Rough figures, taken from calculations and perturbed at random

## tetragonal zirconia in P4₂/nmc, N diffusing interstitially, 3- charge state
approximate r²SCAN results
remark: With this defect the whole of the smaller supercell can distort from the tetragonal structure, and fall in r2SCAN by 1.6 eV; The lowest form's or the saddle's largest moves, in the smaller cell and then in HSE06, add up to over 0.8 Å, so HSE06's value is less sure
migration barrier (in all three dimensions): 1.8 eV